FePaAsO₅ in C2/c; ML-r2SCAN+U and HSE06; ε_s: 15.1
Li(NO₃)₂·2H₂O in P2₁/c; ML-r2SCAN and r2SCAN+rVV10; ε_s: 4.90
scandium manganese aluminum sulfide (ScMnAlS₄) in Fd3̄m; ML-r2SCAN and HSE06; ε_s: 12.2
nickel vanadium oxide (NiV₂O₆) in P1̄; ML-r2SCAN+U, with HSE06's ε∞; ε_s: 15.2
AlInNiSn₆I₈Br₁₀ in Pmma; ML-r²SCAN; ε_s: 24.2
HoIO5 in C2/c; ML-HSE; ε_s: 12.9
indium yttrium gallium oxide (In₃YGa₄O₁₂) in R3c; ML-r²SCAN; ε_s: 16.3
Sc(OH)₂Cl·2H₂O in C2/c; ML-r2SCAN and r2SCAN+rVV10; ε_s: 6.7